Machine-learning estimates (not calculations).

Pd2Al(001) slab (Pnma, No. 62) / ML-r2SCAN / work function 4.5 eV
La8RhAu5(001) slab (I-4, No. 82) / ML-r2SCAN / work function 2.8 eV
Ta7In5(31-3) slab (C2/m, No. 12) / ML-r2SCAN / work function 4.4 eV
Ni2MoGe2(111) slab (P4/mbm, No. 127) / ML-r2SCAN / work function 4.7 eV
PtCo2Si3 (P212121), (102) surface / ML-r2SCAN / work function 4.9 eV
YFe2Si3 (P-3m1), (0001) surface / ML-r2SCAN / work function 3.7 eV
InSiS2(10-14) slab (R-3m, No. 166) / ML-r2SCAN+rVV10 / work function 4.5 eV
AgMn4S8(110) slab (F-43m, No. 216) / ML-r2SCAN+rVV10 / work function 5.7 eV
Mo2TcZn(211) slab (P42/mmc, No. 131) / ML-PBEsol / work function 4.5 eV
Y3Ti8W4(001) slab (I-4m2, No. 119) / ML-r2SCAN / work function 3.0 eV
Zr5Ge2C3 (R-3m), (01-12) surface / ML-r2SCAN / work function 3.5 eV
YPaC2(01-18) slab (R-3m, No. 166) / ML-r2SCAN / work function 2.8 eV